Surrogate-model predictions for materials that may not exist:

ML-r²SCAN+rVV10 predicts that amorphous B85Si11Ta4 oxide (remark: a learned potential made the glass) has a dens. of 2.2 g/cc.
ML-RPBE predicts that Zr3SeS5 (100) (No. 62) has a RPBE adsorption energy of HCOO of 0.0 eV.
ML-r²SCAN+U predicts that CsCeU3P3O16 (No. 14) has a rigidity modulus of 35 GPa.
ML-r²SCAN+U predicts that Ge5O12 (No. 167) has a rigidity modulus of 74 GPa.
ML-HSE06 + spin-orbit coupling predicts that AlAs1−xSbx (x = 0.1875)/GaAs1−xPx (x = 0.1875), (001) orientation, at the in-plane lattice constant of InAs (remark: this method failed a lab check) has a VBO (AlAs0.8125Sb0.1875 − GaAs0.8125P0.1875) of -0.4 eV.
ML-r2SCAN predicts that Li5BiO5 (No. 12) has a CBM effective mass of 0.6 m_0.
ML-r2SCAN predicts that a neutral Ba vacancy in Ba2MgAu (Amm2) (Ba-rich) has a defect formation enthalpy ΔHf of 1.3 eV.
ML-r2SCAN gives Ge and Sc on each other's sites in Sc2GeS4 (No. 62) (charge: 0) a site-exchange energy for two neighboring atoms of 1.4 eV.
ML-r2SCAN gives SiO2/HfO2 (amorphous, oxide dipole layer with Ta/P = 75/25) (remark: a learned potential made the glass; this method failed a lab check; the HfO2 is largely crystalline) a threshold voltage shift of -0.31 V.
ML-r²SCAN+rVV10 with HSE06 band edges predicts that the rhombohedral RbSmS2(10-11)/cubic NaCl(100) heterojunction (remark: 4f levels left out) has a VBO (RbSmS2 − NaCl) of 2.3 eV.
ML-r2SCAN gives LiMgScTeSe2 (0001) (No. 160) a VBM depth below vacuum of 3.7 eV.
ML-PBEsol gives Si4P9Os3Rh3 (No. 1) a rigidity modulus of 114 GPa.
ML-HSE06 predicts that Ga–Ge–Sb–Se glass (3 at.% Ga, 12 at.% Ge, 28 at.% Sb and 57 at.% Se) (remark: a learned potential made the glass) has an estimated electronic gap not counting tail states of 1.9 eV.
ML-r2SCAN predicts that Eu2GaO (010) (No. 63) has a surface energy σ of 0.6 J m-2.
ML-HSE06 + spin-orbit coupling predicts that In0.4375Ga0.5625As/GaAs0.625Sb0.375 on GaAs(110) (remark: this method failed a lab check) has a CBO (GaAs0.625Sb0.375 − In0.4375Ga0.5625As) of 0.4 eV.
ML-r2SCAN gives LaSe on AlN(10-10) an interfacial energy of 1.8 J m-2.